# Output of a DFT surrogate for known or invented materials

CuPd(110) on C(110) (diamond structure)
functional: ML-r2SCAN+rVV10 with HSE06 band edges
Schottky barrier height for electrons: 4.09 eV

Pd5Zn3 (Amm2)
functional: ML-r2SCAN
plasma frequency: 4.98 eV

junction between In₀.₁₈₇₅Al₀.₀₆₂₅Ga₀.₇₅As and InₓGa₁₋ₓAs (x = 0.25) grown on AlP(001)
functional: ML-HSE06+SOC
remark: this method failed a lab check
valence band offset E_v(first layer) − E_v(second layer): -0.06 eV

Ni₂Si deposited on 4H-SiC(0001)
functional: ML-r2SCAN with HSE06 band edges
remark: this method failed a lab check
Schottky barrier height for electrons: 1.54 eV

C₁₀H₁₂Cl₂N₂ (P2₁/c, no. 14)
functional: ML-r2SCAN+rVV10
CBM effective mass: 4.0 mₑ

InGa7B8Te24 (P-4)
functional: ML-r2SCAN
enthalpy of formation: -0.13 eV atom⁻¹

Fe5Al6 (I4/mmm)
functional: ML-r2SCAN
estimated energy gap: 0.00 eV

ScCoO₃ (P2₁/m, no. 11), T/K = 300
functional: ML-r2SCAN
phonon thermal conductivity of the isotopically pure crystal: 28.6 W m⁻¹ K⁻¹

CrCo₄ (I4/m, no. 87)
functional: ML-r2SCAN
bulk modulus B: 176 GPa

junction between Si₁₋ₓGeₓ (x = 0.75) and Si₁₋ₓGeₓ (x = 0.8125) grown on MgS₀.₇₅Te₀.₂₅(001)
functional: ML-HSE06+SOC
remark: this method failed a lab check
valence band offset E_v(first layer) − E_v(second layer): -0.04 eV

RuSiO₄ (I4₁md, no. 109), T/K = 300
functional: ML-r2SCAN
phonon thermal conductivity of the isotopically pure crystal: 31.9 W m⁻¹ K⁻¹

amorphous HfGeZrON (25 at.% Hf, 11.9 at.% Ge, 1.5 at.% Zr, 30.8 at.% O and 30.8 at.% N)
functional: ML-r2SCAN+rVV10
remark: a learned potential made the glass
elastic modulus (E): 145 GPa

amorphous Si54B41Te5 oxynitride with 23% N
functional: ML-r2SCAN with HSE06's shift
remark: a learned potential made the glass; this method failed a lab check
estimated Tauc gap: 4.92 eV

Ca3As7PAu12 (Pm)
functional: ML-r2SCAN
estimated energy gap: 0.00 eV

SrPdAl₃ (I4mm, no. 107)
functional: ML-r2SCAN
remark: without LO-TO splitting
highest phonon wavenumber at q = 0 (without LO–TO splitting): 299 cm^-1

CuGe (Pm3̄m, no. 221), (1 1 0) face
functional: ML-RPBE
DFT-RPBE adsorption energy E_ads of C: 3.71 eV

Cu₂Se₃ (R3̄m, no. 166), (011̄2) face
functional: ML-r2SCAN+rVV10
surface energy γ: 0.38 J m-2

BeAl₂HgTe₂As₂ (Pmn2₁, no. 31)
functional: ML-r2SCAN+rVV10
estimated energy gap: 1.56 eV

orthorhombic BaAg₂(112) on an orthorhombic Ba₃P₄(100) substrate
functional: ML-r2SCAN+rVV10 with HSE06 band edges
remark: this method failed a lab check
Schottky barrier height for electrons: 0.13 eV

AlTa₃O₆ (P6₃/mcm, no. 193), (112̄2) face
functional: ML-r2SCAN
surface energy γ: 1.96 J m-2

BaZrNbGeN₄ (P1̄, no. 2)
functional: ML-r2SCAN
bulk modulus B: 115 GPa

Nb₃Rh deposited on Ge(111)
functional: ML-r2SCAN
interface energy: 0.36 J m-2

P63/mmc Be(0001) on I41/amd ZrSiO4(100)
functional: ML-r2SCAN+rVV10
remark: this method failed a lab check
ideal work of separation: 0.84 J m-2

amorphous ITZO (Sn:In:Zn = 41:35:24)
functional: ML-r2SCAN
remark: a learned potential made the glass
static dielectric constant ε_0: 15.3

Ba₂Sr₃O₅ (Immm, no. 71)
functional: ML-r2SCAN
average lattice thermal conductivity κ_L at 300 K without isotope scattering (Boltzmann transport equation, r2SCAN): 2.87 W m⁻¹ K⁻¹

SrWO4 (P4/nbm)
functional: ML-HSE06
high-frequency relative permittivity: 3.31

a-HfO₂ with a crystalline MgC metal gate
functional: ML-r2SCAN
remark: a learned potential made the glass; this method failed a lab check
effective workfunction Φ_eff: 3.46 eV

KBaBi (F4̄3m, no. 216), (1 0 0) face, from the bulk band edges
functional: ML-r2SCAN+rVV10
VBM depth below vacuum: 3.00 eV

HfTaSn₂Sb₂ (P4mm, no. 99)
functional: ML-r2SCAN
plasma frequency: 3.11 eV

Sr₂CaTi₃O₉ (P4/mmm, no. 123)
functional: ML-r2SCAN+rVV10
CBM effective mass: 0.66 mₑ

TmOF (R3̄m, no. 166), F-site vacancy
functional: ML-DD-RSH-CAM
remark: further charges may be stable; 4f levels left out
(0/+) defect level above the top of the valence band: 6.67 eV

RbHo₂Zn₄CuB₇O₁₉ (P1̄, no. 2), (0 0 1) face, from the bulk band edges
functional: ML-HSE06
remark: 4f levels left out
VBM depth below vacuum: 6.99 eV